Machine-learning estimates, not calculations

Task: estimate the ML-predicted r2SCAN+rVV10 result for P-3m1 Sc2C(0001) deposited on P-3m1 CaMg2As2(0001) (remark: this method failed a lab check: work of separation).
Answer: ideal work of separation (W_sep) 1.36 J m-2

Q: What does ML-predicted r2SCAN+rVV10 give for I4/m Nb5Te4(110) deposited on P4/mbm RbAlF4(001) (remark: this method failed a lab check: work of separation)?
A: The ideal work of separation (W_sep) is 0.13 J m-2.

Q: What does ML-predicted r2SCAN+rVV10 give for Fm-3m Th(111) deposited on P6/mmm YCo5(11-21)?
A: The ideal work of separation (W_sep) is 3.57 J m-2.

Task: estimate the ML-predicted r2SCAN+rVV10 result for P-6m2 WN(10-12) deposited on C2/m Sr2Ru3O10(10-1).
Answer: ideal work of separation (W_sep) 4.78 J m-2

Task: estimate the ML-predicted r2SCAN+rVV10 result for P4/nmm ZrSiSe(001) deposited on Pnnm CrB4(100).
Answer: ideal work of separation (W_sep) 2.1 J m-2

Q: What does ML-predicted r2SCAN+rVV10 give for orthorhombic perovskite-type LaInO3(001) covered by V(110) (remark: this method failed a lab check: a work of adhesion's change between two substrates)?
A: The separation work is 3.95 J m-2.

Task: estimate the ML-predicted r2SCAN+rVV10 result for Fm-3m PtSn2(110) deposited on P-3m1 Sc2C(10-10).
Answer: ideal work of separation (W_sep) 1.9 J m-2

Task: estimate the ML-predicted r2SCAN+rVV10 result for I4/mmm HfH2(101) deposited on P2_12_12_1 BaSiO3(001) (remark: this method failed a lab check: work of separation).
Answer: ideal work of separation (W_sep) 0.83 J m-2